Properties predicted by machine learning for real and hypothetical materials.

[ML-r2SCAN] triclinic SrCaSmBiO6 [P-1, No. 2]: total (electronic + ionic) dielectric constant = 21.2
[ML-r2SCAN] Sr2MnHfS5 [Cmc21]: effective mass of a hole (m*h) = 4.8 m₀
[ML-r2SCAN] tetragonal BaIr2GaAl (001) surface [P4/nmm, No. 129]: work function = 2.00 eV
[ML-r2SCAN] PdSn3 on In2AsP(001): specific interfacial energy = 0.57 J m-2
[ML-r2SCAN+rVV10 with HSE06 band edges] tetragonal zirconia-structured ZrO2(101)/Al(111) interface: Schottky barrier Φn = 1.24 eV
[ML-r2SCAN+rVV10 with HSE06 band edges] cubic AlP(110)/tetragonal CuGaS2(101) interface: valence band lineup (AlP measured from CuGaS2) = -0.33 eV
[ML-r2SCAN] MoMnP2 [P63/mmc]: plasma frequency ωp = 2.90 eV
[ML-r2SCAN] crystalline TiC/HfSiO4, interfacial oxygen 4.5 nm⁻² (remark: a learned potential made the glass): rigid work of separation = 2.59 J m-2